compound, symmetry, method, predicted electronic band gap [eV]
CsPaTe2Sb, P21/m, ML-r2SCAN+rVV10, 0.4
hafnium phosphide (HfP), Fm-3m, ML-DFT (r2SCAN), 0.0
lanthanum aluminum germanide (La2AlGe), P21/m, ML-DFT (r2SCAN), 0.0
Sc2FeRh4ZnGe2, P4/mbm, ML-DFT (r2SCAN), 0.0